Neural-network predictions.

Calculations on a (1 0 0)-oriented FrRbSnO3 surface (space group C2/c) with ML-DFT (r2SCAN) yield a height of occupied surface states above the valence-band maximum (VBM) of 0.19 eV.